Q: What does ML-r2SCAN+rVV10 and r2SCAN give for Ag2Al2Te3S [C2]?
A: The intensity of the strongest infrared line is 576 km/mol.

Q: What does ML-r2SCAN give for CaKAlF6 [P-31c, No. 163]?
A: The intensity of the strongest infrared line is 807 km/mol.

Task: estimate the ML-r2SCAN+U and HSE06 result for Sr4MgCoSi4O14 [P-4, No. 81].
Answer: intensity of the strongest infrared line 2759 km/mol

Q: What does ML-r2SCAN give for Na2HgGe2S6 [Cc, No. 9]?
A: The intensity of the strongest infrared line is 352 km/mol.

Task: estimate the ML-r2SCAN result for SnO(SeO4) [C2/c, No. 15].
Answer: intensity of the strongest infrared line 985 km/mol

Task: estimate the ML-r2SCAN+rVV10 and r2SCAN result for BaLaAgTeS2 [Cmcm].
Answer: intensity of the strongest infrared line 618 km/mol

Task: estimate the ML-r2SCAN+U and HSE06 result for CrV2O6 [Cm, No. 8].
Answer: intensity of the strongest infrared line 2759 km/mol

Q: What does ML-r2SCAN+U and HSE06 give for VCO3 [C2/c, No. 15]?
A: The intensity of the strongest infrared line is 1704 km/mol.

Q: What does ML-r2SCAN+rVV10 and r2SCAN give for Cu2MgSnTe4 [I-42m]?
A: The intensity of the strongest infrared line is 435 km/mol.

Task: estimate the ML-r2SCAN and HSE06 result for La3Sc5O12 [I212121, No. 24].
Answer: intensity of the strongest infrared line 2441 km/mol

Task: estimate the ML-r2SCAN result for Tl3SbO4 [P63, No. 173].
Answer: intensity of the strongest infrared line 1349 km/mol

Q: What does ML-r2SCAN and HSE06 give for CaZnO2 [Cmcm, No. 63]?
A: The intensity of the strongest infrared line is 732 km/mol.

Task: estimate the ML-r2SCAN result for AcAuSbH [P3m1, No. 156].
Answer: intensity of the strongest infrared line 3424 km/mol

Task: estimate the ML-r2SCAN+U and HSE06 result for LuWO4 [Cmmm, No. 65].
Answer: intensity of the strongest infrared line 2472 km/mol

Task: estimate the ML-r2SCAN+rVV10 and r2SCAN result for Rb2ZnGe2O6 [C2221, No. 20].
Answer: intensity of the strongest infrared line 796 km/mol

Task: estimate the ML-r2SCAN+rVV10 and r2SCAN result for Be4AlAsSe4 [R3m, No. 160].
Answer: intensity of the strongest infrared line 1769 km/mol

Task: estimate the ML-r2SCAN+U and HSE06 result for Ba8YSc7Fe8Cu8O40 [P-1, No. 2].
Answer: intensity of the strongest infrared line 4643 km/mol

Task: estimate the ML-PBEsol+U result for erbium vanadate (ErVO4) [Cmmm, No. 65].
Answer: intensity of the strongest infrared line 3210 km/mol

Q: What does ML-r2SCAN give for MgNb2O(As4O13)(As2O7) [C2/m, No. 12]?
A: The intensity of the strongest infrared line is 4786 km/mol.

Q: What does ML-r2SCAN give for SeSi2 [Pna21]?
A: The intensity of the strongest infrared line is 83 km/mol.

Q: What does ML-r2SCAN give for Pd2Sm2O7 [Fd-3m, No. 227]?
A: The intensity of the strongest infrared line is 3523 km/mol.

Q: What does ML-r2SCAN give for CZrO4 [I-4m2, No. 119]?
A: The intensity of the strongest infrared line is 4408 km/mol.

Q: What does ML-r2SCAN give for SnGe2S4 [P42/mbc]?
A: The intensity of the strongest infrared line is 1148 km/mol.

Task: estimate the ML-PBEsol+U result for Mg2MnO3 [P-3m1].
Answer: intensity of the strongest infrared line 1868 km/mol